However they are worded, all statements below give machine-learned estimates of the named method's results, not calculations or measurements. Some random noise has been added.

For a system consisting of Zn occupying one Be site and the O vacancy side by side in BeO, the estimated HSE06 binding energy (separated minus paired, all defects neutral) is about 0.8 eV.
For a pair of adjacent defects in Hf0.5Zr0.5O2 in hafnia's polar orthorhombic form, with Hf and Zr in alternate (001) planes comprising substitutional In on the Hf site and Fe on the Hf sublattice, we find the estimated HSE06 binding energy (neutral pair relative to its separate neutral parts, positive if bound) to be about 0.8 eV.
The value we adopt for the estimated HSE06 pair binding energy of interstitial Ti paired with a single Mn interstitial at nearest-neighbour distance in α-Al2O3 (remark: all defects neutral) is about 0.03 eV.
For the binding energy (cost of moving the two defects far apart, all species neutral) of the H interstitial in the first coordination shell of a single Sb atom replacing As in In0.5Ga0.5As, with In and Ga in alternate (001) planes (the real alloy is mostly random), estimated HSE06 yields 0.0 eV.
Q: What is the estimated HSE06 neutral complex binding energy for rutile GeO2 containing Se at a site normally held by O and Si substituting for O as nearest neighbours? A: -0.25 eV.
In this work, the pairing energy (isolated neutral defects minus neutral pair, positive if bound) for Y on the B sublattice and interstitial W in adjacent positions in the bulk hexagonal BN lattice at the estimated HSE06 level is 1.35 eV.
As for a single Mo interstitial as a nearest neighbour of vanadium occupying one Si site in hafnon, HfSiO4, the pair binding energy (energy of the isolated neutral defects minus that of the neutral pair) with estimated HSE06 comes out at 2.5 eV.
The estimated HSE06 functional places the binding energy (drop in energy from two distant neutral defects to one neutral pair) for As on the Ge sublattice and one Pd atom in an interstitial position in adjacent positions in the GeO2 (P42/mnm) lattice at about 1.16 eV.
With exchange and correlation described by estimated HSE06, the defect-pair binding energy (all species neutral, positive for attraction) for the O_N substitutional defect as a nearest neighbour of the B_Al substitutional defect in wurtzite AlN is 2.2 eV.
Note on the Ga-on-Si substitution paired with the Pd interstitial at nearest-neighbour distance in orthorhombic Si2N2O: defect-pair binding energy (all species neutral, positive for attraction) with estimated HSE06 is 4.9 eV.
The estimated HSE06 pair binding energy (neutral charge states, negative if unbound) for the Si_N substitutional defect adjacent to Au substituting for B in bulk hexagonal BN is about 5.2 eV.
Next is an empty Cu lattice site adjacent to Y occupying one Cu site in cuprite Cu2O, where estimated HSE06 puts the pair binding energy (energy of the isolated neutral defects minus that of the neutral pair) at 2.84 eV.
For the first-neighbour pair formed by one Mn atom in an interstitial position and one Pd atom in an interstitial position in quartz-type GeO2 (remark: all defects neutral), estimated HSE06 gives the pairwise binding energy as 1.7 eV.
For reference, the estimated HSE06 neutral-pair binding energy (positive when the pair is more stable than its separate neutral parts) for a defect pair in AlN (P63mc) with one S atom in place of a host N atom next to an extra Li atom between lattice sites is 0.7 eV.
